Crystal & Space group & Theory & Intensity reflection coefficient at 450 nm [%] \\
\hline
Mg4CuGe2Au3 & Fm-3m & ML-DFT (r2SCAN) & 54 \\
RhPdAgIn & F-43m & ML-DFT (r2SCAN) & 50 \\
Mg2Co2Al & Immm & ML-DFT (r2SCAN) & 53 \\
Ni8IrS8 & Fm-3m & ML-DFT (r2SCAN) & 52 \\